Machine-learning estimates, not calculations

[ML-predicted HSE06] SiC, F_int, q = +1, 3C: migration barrier = 2.79 eV
[ML-predicted r2SCAN] GaP, Te in interstitial configuration, q = +2, zinc-blende: energy barrier for diffusion (excluding formation) = 1.44 eV
[surrogate HSE06] monoclinic HfO2, diffusion of interstitial vanadium, q = +2: migration barrier = 2.91 eV
[ML-predicted r2SCAN] ZnSe, Mo in interstitial configuration, q = +2, zinc-blende: rate-limiting migration barrier = 0.83 eV
[surrogate HSE06] α-quartz SiO2, -1 state of interstitially diffusing H: migration barrier = 0.74 eV
[surrogate r2SCAN] Al2O3 [R-3c], interstitial Mn diffusion, corundum, charge +2: migration barrier = 3.57 eV
[ML-estimated r2SCAN] Si3N4 [P63/m], vacancy-mediated iodine diffusion, β-phase, on N's site, paired with a vacancy of N, charge +3: hopping barrier for long-range diffusion = 4.75 eV
[estimated HSE06] CdTe [F-43m], Si migration by the interstitial mechanism, zinc-blende, charge 0: kinetic barrier to long-range diffusion = 0.55 eV
[ML-HSE06] germanium, substitutional Cd on the Ge sublattice diffusing with a Ge vacancy, q = +2: energy barrier for diffusion (excluding formation) = 1.08 eV
[estimated HSE06] BeO, +2 state of Pd atom at an interstitial site, wurtzite: long-range migration barrier = 1.35 eV
[ML-r2SCAN] ZrO2, N(i) in the +1 charge state, tetragonal: long-range migration barrier = 1.27 eV
[ML-estimated r2SCAN] Sc2O3, Cu atom at an interstitial site [+2], bixbyite: hopping barrier for long-range diffusion = 1.14 eV
[ML-r2SCAN] AlAs, Zr in interstitial configuration [0], zinc-blende: rate-limiting migration barrier = 1.77 eV
[surrogate r2SCAN] zinc-blende InP, 0 state of Ru_i: energy barrier for diffusion (excluding formation) = 0.91 eV
[ML-r2SCAN] LaAlO3 [R-3c], Mn interstitial, q = +2, rhombohedral: migration barrier = 1.8 eV
[surrogate HSE06] WSe2 [P63/mmc], Mo migration by the interstitial mechanism, bulk 2H, charge +2: migration barrier = 1.4 eV
[ML-predicted r2SCAN] LiTaO3 [R3c], Co_i, q = +2, rhombohedral: activation energy for migration = 1.8 eV
[ML-predicted r2SCAN] ZnTe [F-43m], interstitial Bi atoms, q = +1, zinc-blende: long-range migration barrier = 0.98 eV
[surrogate HSE06] bulk hexagonal BN, N-site I with an adjacent N vacancy with charge +3: rate-limiting migration barrier = 5.5 eV